Values estimated by a neural network for materials that may not exist

crystal & space group & functional & remark & highest optical phonon frequency at Γ [1/cm] \\
\hline
Ta3Si2Sn & C2/m & ML-DFT-r2SCAN & without LO-TO splitting & 423 \\
ZnSc4O7 & C2/c & ML-DFT-r2SCAN & without LO-TO splitting & 712 \\